Estimated by a model fitted to DFT

La2BiO2 (101) on a Co2B (110) substrate; ML-predicted r²SCAN+rVV10; work of separation W_sep 2.62 J m⁻²
BiOCl (001) on a ZnGa2Se4 (100) substrate; ML-predicted r²SCAN+rVV10; work of separation W_sep 0.17 J m⁻²
I41/a SrWO4(101) on Fm-3m RbBr(100); ML-predicted r²SCAN+rVV10; work of separation W_sep 0.42 J m⁻²
SrNbO3 (100) on a Rh (110) substrate; ML-predicted r²SCAN+rVV10; work of separation W_sep 3.08 J m⁻²
Pm-3m K3AuO(110) on F-43m AlSb(110); ML-predicted r²SCAN+rVV10; work of separation W_sep 0.37 J m⁻²
P21/c LaVO4(001) on Fm-3m BaTe(100); ML-predicted r²SCAN+rVV10; work of separation W_sep 0.68 J m⁻²
YGe (111) on a TiSe2 (0001) substrate; ML-predicted r²SCAN+rVV10; work of separation W_sep 1.04 J m⁻²
P63/mmc Ti(10-10) on Pnma BaI2(001); ML-predicted r²SCAN+rVV10 (remark: this method failed a lab check: work of separation); work of separation W_sep 0.93 J m⁻²
YGe (001) on a GaS (0001) substrate; ML-predicted r²SCAN+rVV10 (remark: this method failed a lab check: work of separation); work of separation W_sep 0.61 J m⁻²
IrGe (001) on a MgPd (100) substrate; ML-predicted r²SCAN+rVV10; work of separation W_sep 2.93 J m⁻²
Fm-3m InTe(100) on I4/mmm SnF4(001); ML-predicted r²SCAN+rVV10 (remark: this method failed a lab check: work of separation); work of separation W_sep 0.33 J m⁻²
hexagonal MoS2 (0001) on a cubic CsPbBr3 (110) substrate; ML-predicted r²SCAN+rVV10; work of separation W_sep 0.22 J m⁻²
TbAs (100) on a Mg3NF3 (100) substrate; ML-predicted r²SCAN+rVV10 (remark: this method failed a lab check: work of separation); work of separation W_sep 1.17 J m⁻²
Pm-3m PrHg(111) on P63mc BeO(0001)A; ML-predicted r²SCAN+rVV10 (remark: this method failed a lab check: work of separation); work of separation W_sep 2.03 J m⁻²
Mo2C (101) on a SrSn2As2 (0001) substrate; ML-predicted r²SCAN+rVV10; work of separation W_sep 1.83 J m⁻²
SmRh (110) on a Pr2O2Se (0001) substrate; ML-predicted r²SCAN+rVV10 (remark: this method failed a lab check: work of separation); work of separation W_sep 1.55 J m⁻²